Machine-learning estimates, not calculations

a film of face-centered cubic rhodium(110) on monoclinic zinc metasilicate (100) was studied in estimated r2SCAN+rVV10 (remark: this method failed a lab check: work of separation), where its W_sep equals 1.77 J/m².
Im-3m V(100) on Cmcm ScGe(001) was studied in estimated r2SCAN+rVV10, where its W_sep equals 3.03 J/m².
Within estimated r2SCAN+rVV10, a film of body-centered cubic tungsten(110) on rhombohedral barium hexafluorosilicate (10-10) (remark: this method failed a lab check: work of separation) is found to have a W_sep of 0.39 J/m².
C2/m Pt3Si(10-1) on Pnna BiNbO4(010) was studied in estimated r2SCAN+rVV10 (remark: this method failed a lab check: work of separation), where its W_sep equals 1.15 J/m².
a film of fcc copper(100) on cubic YNiBi(110) was studied in estimated r2SCAN+rVV10 (remark: this method failed a lab check: work of separation), where its W_sep equals 2.34 J/m².
Within estimated r2SCAN+rVV10, a film of orthorhombic disilicon dinitride oxide (110) on cubic carbon(110) is found to have a W_sep of 2.15 J/m².
a film of CsCl-type YAg(110) on rhombohedral sodium azide (01-12) was studied in estimated r2SCAN+rVV10 (remark: this method failed a lab check: work of separation), where its W_sep equals 0.68 J/m².
a film of tetragonal MnPd(101) on cubic ruthenium aluminide (110) was studied in estimated r2SCAN+rVV10, where its W_sep equals 3.49 J/m².
Within estimated r2SCAN+rVV10, a film of MgCu2-type ZrW2(110) on B2 HoHg(110) is found to have a W_sep of 3.42 J/m².
a film of face-centered cubic gold(111) on A15 Nb3Te(111) was studied in estimated r2SCAN+rVV10, where its W_sep equals 3.32 J/m².
Within estimated r2SCAN+rVV10, a film of cubic AuZn(110) on hexagonal lithium peroxide (10-12) (remark: this method failed a lab check: work of separation) is found to have a W_sep of 2.41 J/m².
Within estimated r2SCAN+rVV10, a film of tetragonal dicobalt boride (211) on orthorhombic V2B3(111) is found to have a W_sep of 4.48 J/m².
Within estimated r2SCAN+rVV10, a film of face-centered cubic gold(110) on rhombohedral SrNiF6(11-20) (remark: this method failed a lab check: work of separation) is found to have a W_sep of 1.21 J/m².
Within estimated r2SCAN+rVV10, C2/m CoGe(001) on Fm-3m Cu(111) is found to have a W_sep of 2.86 J/m².
Within estimated r2SCAN+rVV10, a film of rhombohedral B13C2(01-15) on body-centered tetragonal protactinium(110) is found to have a W_sep of 4.48 J/m².
Within estimated r2SCAN+rVV10, I41/amd Sn(110) on I41/amd ZrSiO4(100) (remark: this method failed a lab check: work of separation) is found to have a W_sep of 0.59 J/m².
a film of orthorhombic BaAg2(011) on monoclinic HZO(10-2) [ferroelectric hafnia (210)] was studied in estimated r2SCAN+rVV10 (remark: this method failed a lab check: work of separation), where its W_sep equals 1.7 J/m².
Within estimated r2SCAN+rVV10, calcium(001) on a tin dioxide (110) (rutile structure) substrate (remark: this method failed a lab check: a work of adhesion's change between two substrates) is found to have a W_sep of 3.08 J/m².
Within estimated r2SCAN+rVV10, I41md NbAs(001) on Fd-3m MgCu2(100) is found to have a W_sep of 3.51 J/m².
Within estimated r2SCAN+rVV10, a film of hexagonal AuSn(10-10) on cubic vanadium nitride (100) is found to have a W_sep of 0.96 J/m².
a film of tetragonal dinickel boride (101) on tetragonal Ba2OTe(001) was studied in estimated r2SCAN+rVV10 (remark: this method failed a lab check: work of separation), where its W_sep equals 1.04 J/m².
Within estimated r2SCAN+rVV10, a film of cubic LaNi2(110) on tetragonal calcium hydride chloride (001) (remark: this method failed a lab check: work of separation) is found to have a W_sep of 0.3 J/m².
a film of γ-Ni(100) on monoclinic tantalum ditelluride (20-1) was studied in estimated r2SCAN+rVV10, where its W_sep equals 1.76 J/m².
a film of rhombohedral nickel subsulfide (21-31) on CsCl-type YAg(110) was studied in estimated r2SCAN+rVV10, where its W_sep equals 2.44 J/m².